Estimated by a model fitted to DFT

compound & case & theory & remark & +2/+1 level relative to the VBM [eV] \\
\hline
4H-SiC & interstitial F atom immediately neighbouring Sb on the C sublattice & surrogate HSE06 & shallow levels aren't counted & 0.52 \\